Properties predicted by machine learning for materials that may not exist (not first-principles results):

compound  symmetry  theory  plasma frequency [eV]
Tb5Ga6Sb5N4  No. 63  ML-r2SCAN  1.90
Mo2AlSi3  No. 1  ML-r2SCAN  2.40
FLaSc  No. 74  ML-r2SCAN  2.62
Ti3Rh2Au  No. 123  ML-r2SCAN  4.16